Predictions of a model fitted to DFT for materials that may not exist (not simulated directly)

With ML-r²SCAN, we obtain for a neutral Y vacancy in Y3TaO7 (C2221) (Y-rich) a formation energy E_f of 12.95 eV.
With ML-r²SCAN, we obtain for a neutral Ge vacancy in SrZnCu8Ge5 (P21/m) (Ge-rich) a formation energy E_f of 0.70 eV.